These calculated values have been blurred a little, so none is exact

approximate HSE06 run on zinc-blende GaAs in F-43m, S on As's site next to Si on Ga's site finished: E_bind (S_As¹⁺ + Si_Ga¹⁺ + e⁻ → (S_As-Si_Ga)¹⁺, isolated defects minus complex) = -0.08 eV
approximate HSE06 run on 4H-CSi, O–Mg complex (O_C–Mg_Si) finished: E_bind (Mg_Si²⁻ + O_C²⁺ → (Mg_Si-O_C)⁰, isolated defects minus complex) = 3.15 eV
approximate HSE06 run on α-Al2O3 in R-3c, N–Mg complex (N_O–Mg_Al) (remark: Mg_Al–N_O(+4) can rearrange into a lower defect; Mg_Al–N_O(+4) may not be converged) finished: E_bind (Mg_Al¹⁺ + N_O³⁺ → (Mg_Al-N_O)⁴⁺, isolated defects minus complex) = 1.58 eV
approximate HSE06 run on diamond (C), B–vacancy pair (V_C–B_C) finished: E_bind (B_C¹⁻ + V_C²⁺ → (B_C-V_C)¹⁺, isolated defects minus complex) = 3.19 eV
approximate HSE06 run on α-quartz SiO2 in P3221, As on Si's site next to Zr on Si's site finished: E_bind (neutral pair from neutral constituents, isolated defects minus complex) = 0.46 eV
approximate HSE06 run on ordered Hf0.5Zr0.5O2 in Pc, Sc–F complex (Sc_Hf–F_O), ordered arrangement of the alloy atoms finished: (0/1+) thermodynamic transition level above the valence band edge = 1.14 eV
approximate HSE06 run on beta-Ga2O3 in C2/m, Mg on Ga's site finished: (0/1+) thermodynamic transition level above the valence band edge = 0.68 eV
approximate HSE06 run on gallium nitride GaN, F–F complex (F_i–F_i) (remark: the host may rearrange around F_i–F_i(+1); F_i can rearrange into a lower defect) finished: E_bind (F_i⁰ + F_i¹⁺ → (F_i-F_i)¹⁺, isolated defects minus complex) = 3.71 eV
approximate HSE06 run on c-BN, S–C complex (S_N–C_B) (remark: C_B–S_N can rearrange into a lower defect) finished: (1+/2+) thermodynamic transition level above the valence band edge = 3.98 eV
approximate r2SCAN run on α-quartz GeO2 in P3121, interstitial P (P_i) diffusion, q = -1 (remark: In r2SCAN a form with the displaced host atom further from the guest, or the host further rearranged, lies up to 0.3 eV below the lowest compact form) finished: migration barrier for 3D diffusion = 1.91 eV
approximate HSE06 run on bixbyite O3Sc2 in Ia-3, interstitial C (C_i) diffusion, q = -2 finished: migration barrier for 3D diffusion = 1.73 eV
approximate HSE06 run on indium gallium zinc oxide InGaZnO4 in P2/m, Li–Hf complex (Li_Zn–Hf_In), ordered arrangement of the alloy atoms finished: (0/1+) thermodynamic transition level above the valence band edge = 0.01 eV
approximate HSE06 run on 2H-Se2W in P63/mmc, vacancy–Mo complex (V_Se–Mo_W) finished: E_bind (EF at the VBM, isolated defects minus complex) = -0.22 eV
approximate HSE06 run on monoclinic HfO2, La–Ba complex (La_Hf–Ba_Hf) (remark: the host may rearrange around Ba_Hf–La_Hf(0); the host may rearrange around Ba_Hf(0)) finished: E_bind (neutral pair from neutral constituents, isolated defects minus complex) = -0.12 eV
approximate HSE06 run on CuAu-I ordered InGaAs2 in P-4m2, C on As's site next to Zn on Ga's site, an ordered alloy finished: E_bind (EF at midgap, isolated defects minus complex) = -0.45 eV
approximate HSE06 run on A-La2O3, H–vacancy complex (H_i–V_La) finished: E_bind (V_La³⁻ + H_i¹⁺ → (V_La-H_i)²⁻, isolated defects minus complex) = 1.48 eV
approximate HSE06 run on bixbyite In2O3 in Ia-3, W-on-In substitution (remark: at or just beyond a band edge in HSE06) finished: (2+/3+) thermodynamic transition level above the valence band edge = 2.47 eV
approximate HSE06 run on diamond cubic Si in Fd-3m, Pt on Si's site next to Te on Si's site finished: E_bind (Pt_Si⁰ + Te_Si²⁺ → (Pt_Si-Te_Si)²⁺, isolated defects minus complex) = 0.3 eV
approximate HSE06 run on sinoite (N2OSi2), C–C complex (C_N–C_N) finished: (2-/1-) thermodynamic transition level below the conduction band edge = 3.02 eV
approximate HSE06 run on zircon-type HfO4Si in I41/amd, interstitial Pt (Pt_i) diffusion, q = 0 finished: migration energy along [0 0 1] = 0.9 eV